Values estimated by a neural network for materials that may not exist.

We ran ML-r2SCAN+rVV10 on a-B–P (29 at.% B and 71 at.% P, ρ = 2.253 g/cm³) (remark: a learned potential made the glass) and found that its energy of formation is 0.09 eV atom⁻¹.
When a-Sn–Bi–Se–S (27 at.% Sn, 14 at.% Bi, 31 at.% Se and 28 at.% S) is calculated with ML-r2SCAN+rVV10 (remark: a learned potential made the glass), the energy of formation is -0.29 eV atom⁻¹.
We ran ML-r2SCAN+rVV10 on a-Ta$_{0.65}$Ti$_{0.27}$Bi$_{0.08}$O$_x$ (remark: a learned potential made the glass) and found that its energy of formation is -3.00 eV atom⁻¹.
When a-P–Se–S (50 at.% P, 36 at.% Se and 14 at.% S) is calculated with ML-r2SCAN+rVV10 (remark: a learned potential made the glass), the energy of formation is -0.01 eV atom⁻¹.
We ran ML-r2SCAN+rVV10 on a-Al$_{0.56}$Li$_{0.44}$O$_x$ (remark: a learned potential made the glass) and found that its energy of formation is -2.93 eV atom⁻¹.
We ran ML-r2SCAN+rVV10 on a-Al$_{0.5}$La$_{0.26}$Mg$_{0.24}$O$_x$ (remark: a learned potential made the glass) and found that its energy of formation is -3.31 eV atom⁻¹.
We ran ML-r2SCAN+rVV10 on amorphous Y61C22Fe17 oxide (remark: a learned potential made the glass) and found that its energy of formation is -3.29 eV atom⁻¹.
We ran ML-r2SCAN+rVV10 on a-TiScO$_x$ (Ti:Sc = 78:22) (remark: a learned potential made the glass) and found that its energy of formation is -3.41 eV atom⁻¹.
When amorphous In8As17Te75 is calculated with ML-r2SCAN+rVV10 (remark: a learned potential made the glass), the energy of formation is 0.04 eV atom⁻¹.
We ran ML-r2SCAN+rVV10 on a-Al$_{0.7}$Y$_{0.17}$Zr$_{0.1}$Si$_{0.03}$O$_x$ (remark: a learned potential made the glass) and found that its energy of formation is -3.38 eV atom⁻¹.
We ran ML-r2SCAN+rVV10 on a-Ta$_{0.73}$Ga$_{0.22}$Ba$_{0.05}$O$_x$ (remark: a learned potential made the glass) and found that its energy of formation is -2.87 eV atom⁻¹.
When a-Ga–Ge–Te–Se (6 at.% Ga, 13 at.% Ge, 68 at.% Te and 13 at.% Se) is calculated with ML-r2SCAN+rVV10 (remark: a learned potential made the glass), the energy of formation is -0.02 eV atom⁻¹.
When a-Sn–Ge–Te (18 at.% Sn, 38 at.% Ge and 44 at.% Te) is calculated with ML-r2SCAN+rVV10 (remark: a learned potential made the glass), the energy of formation is 0.01 eV atom⁻¹.
When a-Hf-B-O-N (cation ratio Hf:B = 78:22, N/(N+O) = 0.35) is calculated with ML-r2SCAN+rVV10 (remark: a learned potential made the glass), the energy of formation is -2.77 eV atom⁻¹.
We ran ML-r2SCAN+rVV10 on amorphous silicon-boron-carbon-nitrogen (32 at.% Si, 36 at.% B, 10 at.% C and 22 at.% N, ρ = 2.659 g/cm³) (remark: a learned potential made the glass) and found that its energy of formation is -0.19 eV atom⁻¹.
When a-Al-B-Si-O-N (cation ratio Al:B:Si = 68:21:11, N/(N+O) = 0.11) is calculated with ML-r2SCAN+rVV10 (remark: a learned potential made the glass), the energy of formation is -2.81 eV atom⁻¹.
When amorphous Y61Si39 oxynitride with 32% N is calculated with ML-r2SCAN+rVV10 (remark: a learned potential made the glass), the energy of formation is -2.90 eV atom⁻¹.
We ran ML-r2SCAN+rVV10 on a-Bi$_{0.33}$Ta$_{0.23}$Zr$_{0.23}$La$_{0.21}$O$_x$ (remark: a learned potential made the glass) and found that its energy of formation is -2.86 eV atom⁻¹.
We ran ML-r2SCAN+rVV10 on amorphous Hf85Si15 oxide (remark: a learned potential made the glass) and found that its energy of formation is -3.61 eV atom⁻¹.
When amorphous Hf50Si39Sr11 oxide is calculated with ML-r2SCAN+rVV10 (remark: a learned potential made the glass), the energy of formation is -3.39 eV atom⁻¹.
When a-Ge–As–Te (78 at.% Ge, 6 at.% As and 16 at.% Te) is calculated with ML-r2SCAN+rVV10 (remark: a learned potential made the glass), the energy of formation is 0.17 eV atom⁻¹.
We ran ML-r2SCAN+rVV10 on a-Si$_{0.56}$Ca$_{0.4}$Ti$_{0.04}$O$_x$ (remark: a learned potential made the glass) and found that its energy of formation is -3.17 eV atom⁻¹.
We ran ML-r2SCAN+rVV10 on a-Ba–Ge–Se–S (29 at.% Ba, 19 at.% Ge, 39 at.% Se and 13 at.% S) (remark: a learned potential made the glass) and found that its energy of formation is -1.18 eV atom⁻¹.
We ran ML-DFT (r2SCAN) on Co–La–B metallic glass (86 at.% Co, 2 at.% La and 12 at.% B) (remark: a learned potential made the glass) and found that its energy of formation is 0.07 eV atom⁻¹.
We ran ML-r2SCAN+rVV10 on amorphous Si75Cu25 oxynitride with 10% N (remark: a learned potential made the glass) and found that its energy of formation is -2.45 eV atom⁻¹.
When Ti–Ca metallic glass (62 at.% Ti and 38 at.% Ca) is calculated with ML-DFT (r2SCAN) (remark: a learned potential made the glass), the energy of formation is 0.27 eV atom⁻¹.
We ran ML-r2SCAN+rVV10 on a-Ge–Sb–Te–Se (48 at.% Ge, 5 at.% Sb, 20 at.% Te and 27 at.% Se) (remark: a learned potential made the glass) and found that its energy of formation is -0.02 eV atom⁻¹.
We ran ML-DFT (r2SCAN) on Fe–Zr–Hf metallic glass (58 at.% Fe, 31 at.% Zr and 11 at.% Hf) (remark: a learned potential made the glass) and found that its energy of formation is 0.03 eV atom⁻¹.
We ran ML-r2SCAN+rVV10 on amorphous silicon hafnium oxide (Hf/(Si+Hf) = 0.3) (remark: a learned potential made the glass) and found that its energy of formation is -3.15 eV atom⁻¹.
When amorphous B39Mo36Ca25 oxide is calculated with ML-r2SCAN+rVV10 (remark: a learned potential made the glass), the energy of formation is -2.64 eV atom⁻¹.
When a-Si$_{0.36}$Zr$_{0.25}$Hf$_{0.24}$Sr$_{0.15}$O$_x$ is calculated with ML-r2SCAN+rVV10 (remark: a learned potential made the glass), the energy of formation is -3.39 eV atom⁻¹.
When amorphous lanthanum bismuth oxide (Bi/(La+Bi) = 0.44) is calculated with ML-r2SCAN+rVV10 (remark: a learned potential made the glass), the energy of formation is -2.63 eV atom⁻¹.